| Formula | Symmetry | Functional | Electron effective mass [m_e] |
|---|---|---|---|
| TbAlS$_{3}$ | I2$_{1}$2$_{1}$2$_{1}$ | ML-r2SCAN | 0.72 |
| Cs$_{4}$TlSn$_{3}$F$_{11}$ | P$\bar{1}$ | ML-r2SCAN | 1.15 |
| CoO$_{2}$ | P$\bar{3}$1m | ML-r2SCAN+U | 3.8 |
| Tl$_{3}$Co$_{2}$F$_{7}$ | C2 | ML-r2SCAN+U | 0.81 |
| Y$_{3}$Al$_{5}$O$_{12}$ | Ia$\bar{3}$d | ML-r2SCAN | 1.04 |
| Nb3SeCl7 | P3m1 | ML-r2SCAN+rVV10 | 3.8 |
| C7H8O9PbS | P-1 | ML-r2SCAN+rVV10 | 5.0 |
| DyInI$_{2}$BrF | C2/c | ML-r2SCAN+rVV10 | 1.01 |